Machine-learning estimates, not calculations

Formula; Functional; Remark; Work of separation [J/m²]
Im-3m W(100) on R-3m NaLuS2(10-14); estimated r2SCAN+rVV10; this method failed a lab check: work of separation; 1.6
Pt₃Sn(111)/cubic perovskite-type SrVO₃(110) interface; estimated r2SCAN+rVV10; this method has passed no lab check, and failed one on pairs that react; 0.9
ScB₁₂(111) (Fm3̄m) with an YMg(110) (Pm3̄m) overlayer; estimated r2SCAN+rVV10; -; 4.7
I4/mmm MoSi2(001) on Pm-3m BaNbO3(110); estimated r2SCAN+rVV10; -; 1.7
Mo₃Si(100) (Pm3̄n) with a Pd(110) (Fm3̄m) overlayer; estimated r2SCAN+rVV10; -; 4.9
SrY₂O₄(001) (Pnma) with a PdTe₂(0001) (P3̄m1) overlayer; estimated r2SCAN+rVV10; this method failed a lab check: work of separation; 0.6
Al₂O₃(011̄2) (R3̄c) with a ThIr₅(0001) (P6/mmm) overlayer; estimated r2SCAN+rVV10; this method failed a lab check: work of separation; 2.1
P21/m Nb2Se3(10-1) on Fm-3m Rb2PtCl6(110); estimated r2SCAN+rVV10; this method failed a lab check: work of separation; 0.5
PdTe(101̄0) (P6₃/mmc) with a BiTi₈O₇(010) (Cmmm) overlayer; estimated r2SCAN+rVV10; -; 1.2
Tm(101̄0) (P6₃/mmc) with a TiIr₃(100) (Pm3̄m) overlayer; estimated r2SCAN+rVV10; -; 4.8
Sn(101) (I4₁/amd) with a Be(101̄0) (P6₃/mmc) overlayer; estimated r2SCAN+rVV10; -; 1.7
I-43d Cu15Si4(100) on Pm-3m Ni3Si(100); estimated r2SCAN+rVV10; -; 4.3
P63/mmc Os(0001) on Pna21 ZnCl2(110); estimated r2SCAN+rVV10; this method failed a lab check: work of separation; 0.8
Be(0001)/In₂O₃(110) (bixbyite type) interface; estimated r2SCAN+rVV10; this method failed a lab check: a work of adhesion's change between two substrates; 2.6
Ir₃Ge₇(100) (Im3̄m) with a LuS(100) (Fm3̄m) overlayer; estimated r2SCAN+rVV10; -; 2
P63/mmc Ti2InN(10-10) on I-42d AgGaTe2(101); estimated r2SCAN+rVV10; this method failed a lab check: work of separation; 1
Ni₂B(101) (I4/mcm) with a CuS₂(110) (Pa3̄) overlayer; estimated r2SCAN+rVV10; -; 2.4
NbSb₂(101̄) (C2/m) with a BaMoO₃(111) (Pm3̄m) overlayer; estimated r2SCAN+rVV10; -; 2.4
NaRhO₂(101̄4) (R3̄m) with a Pt(100) (Fm3̄m) overlayer; estimated r2SCAN+rVV10; this method failed a lab check: work of separation; 2.1
GeAsSe(001) (Pnna) with a Ba₂HfS₄(001) (I4/mmm) overlayer; estimated r2SCAN+rVV10; -; 0.3
ZnAl₂Te₄(100) (I4̄) with a FePd(001) (P4/mmm) overlayer; estimated r2SCAN+rVV10; this method failed a lab check: work of separation; 1.6
CsPbF₃(110) (Pm3̄m) with a BiInO₃(010) (Pna2₁) overlayer; estimated r2SCAN+rVV10; -; 0.8
Sn(100)/TiSi-terminated Mn5Si3-type Ti₅Si₃(0001) interface; estimated r2SCAN+rVV10; this method has passed no lab check, and failed one on pairs that react; 1.8
BaSnF₆(011̄2) (R3̄) with a V₃Sn(100) (Pm3̄n) overlayer; estimated r2SCAN+rVV10; this method failed a lab check: work of separation; 1.9
As(0001) (R3̄m) with a Nb₅N₆(0001) (P6₃/mcm) overlayer; estimated r2SCAN+rVV10; -; 1.8
ZrRh₃(110) (Pm3̄m) with a Pt₆Si₅(001) (P2₁/m) overlayer; estimated r2SCAN+rVV10; -; 4.6
P-31m BaSb2O6(11-20) on P212121 BaSiO3(001); estimated r2SCAN+rVV10; -; 0.8
ZnCN₂(110) (I4̄2d) with a Cu(111) (Fm3̄m) overlayer; estimated r2SCAN+rVV10; this method failed a lab check: work of separation; 0.9
Sr₂Nb₅O₉(001) (P4/mmm) with a Nb₃Sn(100) (Pm3̄n) overlayer; estimated r2SCAN+rVV10; -; 1.9
Sr₂Ru₃O₁₀(100) (C2/m) with a V₃Ge(111) (Pm3̄n) overlayer; estimated r2SCAN+rVV10; -; 3.9
Na(100) (Im3̄m) with a Cu(111) (Fm3̄m) overlayer; estimated r2SCAN+rVV10; -; 1.2
CaCl₂(010) (Pnnm) with a ZrO₂(110) (P2₁/c) overlayer; estimated r2SCAN+rVV10; -; 0.7